formula; space group; case; functional; remark; result
monolayer BiOCl on Bi(01-12); -; -; ML-r2SCAN+rVV10 with HSE06 band edges; this method failed a lab check; n-type barrier height -0.22 eV
Ba3WO6; Fm-3m; T/K = 300; ML-r2SCAN meta-GGA; -; isotopically pure lattice thermal conductivity 2.09 W m⁻¹ K⁻¹
Sn(110)/InGaAs2(112) [zincblende (110)]; -; -; ML-r2SCAN+rVV10; this method failed a lab check; W_sep 0.92 J/m^2
Y4TeSe2S3; P3; -; ML-r2SCAN+rVV10; -; estimated bandgap energy 1.57 eV
Rb3Y2ScS6; C2/m; -; ML-r2SCAN+rVV10; -; valence-band hole effective mass 0.89 m_e
(10-10) Na3Tl3MnI8 surface; R-3m; from the bulk band edges; ML-r2SCAN+U+rVV10; -; VBM depth below vacuum 5.71 eV
SrEr4GeS4O20; Pmna; -; ML-r2SCAN meta-GGA; -; valence-band hole effective mass 11.1 m_e
Sc4Ga5Al; P4/m; -; ML-r2SCAN meta-GGA; -; shear modulus G 56 GPa
tetragonal U3Si; -; -; ML-r2SCAN meta-GGA; -; ΔHf -0.23 eV/atom
C12H17BrO2; P-1; (001) surface, from the bulk band edges; ML-HSE06 hybrid DFT; -; VBM depth below vacuum 5.75 eV
LiAgSiF6; Pna21; -; ML-r2SCAN meta-GGA; -; ΔHf -2.92 eV/atom
(110) Mn4H17P9O23 surface; P1; -; ML-r2SCAN meta-GGA; -; VBM depth below vacuum 5.74 eV
Nb3HfI7; P63; -; ML-r2SCAN and r2SCAN+rVV10; -; high-frequency dielectric constant 7.91
β-In0.25Ga1.75O3/β-Al0.5In0.5GaO3 heterojunction grown on β-In0.5Ga1.5O3(−201); -; -; an ML model of a dielectric-dependent hybrid + SOC; this method failed a lab check; band offset CBM(β-Al0.5In0.5GaO3) − CBM(β-In0.25Ga1.75O3) 0.26 eV
(100) ScMgCuGa surface; F-43m; -; ML-r2SCAN meta-GGA; -; specific surface energy 1.41 J/m^2
FrLiMnI4; I-4; -; ML-r2SCAN+U+rVV10; -; electron effective mass 3.4 m_e
Cs2LiScP2; Ibam; T/K = 300; ML-r2SCAN+rVV10; -; isotopically pure lattice thermal conductivity 2.14 W m⁻¹ K⁻¹
Ca2VErO6; P21/m; -; ML-r2SCAN meta-GGA; -; shear modulus G 80 GPa
(141) NiCrTiS4 surface; Imma; -; ML-r2SCAN+rVV10; -; specific surface energy 0.87 J/m^2
MgNbGe; P4/nmm; neutral Ge vacancy defect, Ge-rich; ML-r2SCAN meta-GGA; -; defect formation energy 2.97 eV
glassy Zr42C13N25H20 (at.%, density 2.000 g/cm³); -; -; ML-r2SCAN+rVV10; a learned potential made the glass; formation energy E_f -1.20 eV/atom
glassy Mg4Te73Se23 (at.%); -; -; ML-r2SCAN+rVV10; a learned potential made the glass; density (d) 5.42 g cm⁻³
Ge3Te; Imma; -; ML-HSE06 hybrid DFT; -; estimated bandgap energy 0.00 eV
Ba2Y2O5 on top of 1L-MoS2; -; -; ML-r2SCAN with hybrid band edges; "a learned potential made the glass; this method failed a lab check"; conduction band offset (barrier for electrons) 3.27 eV